# Values estimated by a neural network for possibly hypothetical materials (not simulated directly)

* CaMgC2O6(21-34) covered by BP(110): ML-r2SCAN+rVV10 (remark: this method failed a lab check) W_sep 0.6 J/m2
* LuMg(111) covered by BaAg5(10-10): ML-r2SCAN+rVV10 (remark: this method failed a lab check) W_sep 2.5 J/m2